Learned estimates of DFT results for real and hypothetical materials.

ML-DFT-r2SCAN predicts that Ga$_{27}$P$_{25}$N$_2$ in P1 has a static relative permittivity of 12.

ML-DFT-r2SCAN gives CdV$_2$O$_6$ in Cmce a static relative permittivity of 9.

ML-r²SCAN, with HSE06's ε∞ predicts that HfMgAl$_{10}$O$_{19}$ in P6$_3$/mmc has a static relative permittivity of 10.

ML-DFT-r2SCAN gives Ba3BAs3O12 in Ibca a static relative permittivity of 10.

ML-DFT-HSE06 gives LaTaO4 in P2/c a static relative permittivity of 17.

ML-r²SCAN and r²SCAN+rVV10 gives Ba$_3$LaYSe$_6$ in R$\bar{3}$c a static relative permittivity of 14.

ML-r²SCAN, with HSE06's ε∞ predicts that monoclinic NiWO$_4$ has a static relative permittivity of 14.

ML-DFT-r2SCAN predicts that Ba2NaTaO5 in I-42m has a static relative permittivity of 20.

ML-DFT-r2SCAN predicts that GaTi$_2$SbO$_8$ in Immm has a static relative permittivity of 55.

ML-DFT-HSE06 predicts that Pb$_2$ZrTiO$_6$ in R3m has a static relative permittivity of 122.

ML-DFT-r2SCAN predicts that Al$_{11}$O$_{15}$P in P1 has a static relative permittivity of 8.

ML-r²SCAN+U and HSE06 gives Sn2VWO6 in P21/c a static relative permittivity of 45.